Machine-learning estimates, not calculations

zinc-blende ZnS, nearest-neighbour configuration of Fe substituting for Zn and substitutional Ti on the Zn site by ML-HSE06 (remark: shallow levels aren't counted) → energy of the 0/-1 transition below the conduction band bottom 0.09 eV
ZrO2, Ga_O + V_O complex with charge -1, tetragonal by surrogate r2SCAN → migration barrier 2.75 eV